Surrogate-model predictions

Within ML-estimated r2SCAN meta-GGA, ruthenium interstitial migration in wurtzite zinc oxide (q = +4) is found to have a migration barrier of 1.47 eV.
Ti migration by the interstitial mechanism in Cu2O (space group Pn-3m) (cuprite, charge +4) was studied in estimated r2SCAN meta-GGA, where its migration barrier equals 0.83 eV.
Si migration by the interstitial mechanism in In2O3 (space group Ia-3) (bixbyite, charge 0) was studied in surrogate r2SCAN meta-GGA, where its migration barrier equals 1.51 eV.
Bismuth interstitial migration in rutile tin dioxide (q = +5) was studied in surrogate r2SCAN meta-GGA, where its migration barrier equals 1.83 eV.
Indium interstitial migration in 3C-silicon carbide (q = +1) was studied in ML-estimated r2SCAN meta-GGA, where its migration barrier equals 2.31 eV.
Br migration by the interstitial mechanism in Sc2O3 (space group Ia-3) (bixbyite, charge +3) was studied in estimated r2SCAN meta-GGA, where its migration barrier equals 1.77 eV.
Within ML-r2SCAN meta-GGA, chromium interstitial migration in zinc-blende boron nitride (q = +2) is found to have a migration barrier of 2.57 eV.
Within ML-predicted r2SCAN meta-GGA, vacancy-assisted diffusion of substitutional niobium on silver sites in fcc silver is found to have a migration barrier of 0.64 eV.